Al4Au2Ba3 (space group C2/m, monoclinic) was studied in ML-r2SCAN, quasi-harmonic to first order, where its mean linear thermal expansion at 300 K by r2SCAN equals 15.3 10⁻⁶/K.
Bi2Ca4O9 (space group P-3c1, trigonal) was studied in ML-DFT-r2SCAN, where its mean linear thermal expansion at 300 K equals 8.3 ppm/K.
Within ML-DFT-r2SCAN, Fe4InY (space group Fmmm, orthorhombic) is found to have a mean linear thermal expansion at 300 K of 13.0 ppm/K.
Ba8Cr12O43W3 (space group P-3m1, trigonal) was studied in ML-r2SCAN, quasi-harmonic to first order, where its mean linear thermal expansion at 300 K by r2SCAN equals 7.4 10⁻⁶/K.
CoReTb (space group Imma, orthorhombic) was studied in ML-r2SCAN, quasi-harmonic to first order, where its mean linear thermal expansion at 300 K by r2SCAN equals 8.4 10⁻⁶/K.
Na3O8Rb3Ta2 (space group C2/m, monoclinic) was studied in ML-r2SCAN, quasi-harmonic to first order, where its mean linear thermal expansion at 300 K by r2SCAN equals 21.0 10⁻⁶/K.
Within ML-DFT-r2SCAN, Al7Ge4P5Sb6Zn2 (space group I-4, tetragonal) is found to have a mean linear thermal expansion at 300 K of 5.5 ppm/K.
B2C2CrWY (space group Pnma, orthorhombic) was studied in ML-r2SCAN, quasi-harmonic to first order, where its mean linear thermal expansion at 300 K by r2SCAN equals 5.6 10⁻⁶/K.
Within ML-DFT-r2SCAN, AgAs (space group I41md, tetragonal) is found to have a mean linear thermal expansion at 300 K of 16.6 ppm/K.
Within ML-DFT-r2SCAN, Co4Te (space group P-421c, tetragonal) is found to have a mean linear thermal expansion at 300 K of 17.3 ppm/K.
Within ML-r2SCAN, quasi-harmonic to first order, C6Ta5 (space group P63/mcm, hexagonal) is found to have a mean linear thermal expansion at 300 K by r2SCAN of 5.4 10⁻⁶/K.
C2ClGe6 (space group Pnnm, orthorhombic) was studied in ML-DFT-r2SCAN, where its mean linear thermal expansion at 300 K equals 8.9 ppm/K.